According to ML-r2SCAN, from the Fermi surface, Cr$_3$N$_2$ in P$\bar{3}$c1 has a mean plasma frequency of 1.78 eV.
At the ML-r2SCAN level, Pd3Al5 in Fmmm shows a plasma frequency of 5.74 eV.
According to ML-r2SCAN, Y$_2$In$_3$Ge$_3$ in Pmmm has a plasma frequency of 6.60 eV.
At the ML-r2SCAN level, Ti6WMg2 in P-62m shows a plasma frequency of 2.13 eV.
According to ML-r2SCAN, Ta$_2$RhNi in Amm2 has a plasma frequency of 3.99 eV.
At the ML-r2SCAN level, La$_{10}$Ag$_3$Pt$_3$ in Pmmm shows a plasma frequency of 1.97 eV.
According to ML-r2SCAN, Sr$_2$AuGa$_5$ in Cmcm has a plasma frequency of 3.22 eV.
According to ML-r2SCAN, ordered Ge$_{0.75}$Sn$_{0.25}$ in I4/mmm has a plasma frequency of 6.10 eV.
At the ML-r2SCAN level, GeFePt$_2$ in P4/mmm shows a plasma frequency of 2.93 eV.
At the ML-r2SCAN level, WCr$_3$Ni$_{12}$ in P4/mmm shows a plasma frequency of 2.99 eV.
According to ML-r2SCAN, LaScIr in P4/nmm has a plasma frequency of 3.78 eV.
According to ML-r2SCAN, ordered Hf$_{1.5}$Zr$_{0.5}$N in Amm2 has a plasma frequency of 4.01 eV.